Machine-learning estimates, not calculations

{"formula": "W5Si3(110)/Ca3SnO(110) junction", "xc": "ML-estimated r²SCAN+rVV10", "remark": "this method failed a lab check: work of separation", "separation work [J/m2]": 1.78}
{"formula": "BaO(100)/LiOH(001) junction", "xc": "ML-estimated r²SCAN+rVV10", "separation work [J/m2]": 0.68}
{"formula": "NbIr(101)/cubic CdS(111)A junction", "xc": "ML-estimated r²SCAN+rVV10", "remark": "this method failed a lab check: work of separation", "separation work [J/m2]": 1.74}
{"formula": "BeSiN2(010)/Ca2Si(100) junction", "xc": "ML-estimated r²SCAN+rVV10", "separation work [J/m2]": 1.75}
{"formula": "MoC(10-11)/Zr3O(0001) junction", "xc": "ML-estimated r²SCAN+rVV10", "separation work [J/m2]": 4.58}
{"formula": "SrO-ended cubic perovskite-structured SrTiO3(001)–Al(111) interface", "xc": "ML-estimated r²SCAN+rVV10", "remark": "this method failed a lab check: a work of adhesion's change between two substrates", "ideal work of separation (W_sep) [J/m2]": 1.13}
{"formula": "Ti2AlN(0001)/Ni2Si(100) junction", "xc": "ML-estimated r²SCAN+rVV10", "separation work [J/m2]": 4.82}
{"formula": "Co2Si(001)/MoSe2(0001) junction", "xc": "ML-estimated r²SCAN+rVV10", "remark": "this method failed a lab check: work of separation", "separation work [J/m2]": 0.87}
{"formula": "Th(111)/V8N(100) junction", "xc": "ML-estimated r²SCAN+rVV10", "separation work [J/m2]": 3.47}
{"formula": "rhombohedral CuAlO2(11-20)/SrS(100) junction", "xc": "ML-estimated r²SCAN+rVV10", "separation work [J/m2]": 0.85}
{"formula": "ThRh3(100)/Al(100) junction", "xc": "ML-estimated r²SCAN+rVV10", "separation work [J/m2]": 6.45}
{"formula": "LaRu2(111)/Si2N2O(110) junction", "xc": "ML-estimated r²SCAN+rVV10", "remark": "this method failed a lab check: work of separation", "separation work [J/m2]": 2.72}